Surrogate-model predictions

Task: estimate the ML-HSE06 result for Be on Ga's site next to Hf on Ga's site in wurtzite GaN.
Answer: neutral complex dissociation energy 3.38 eV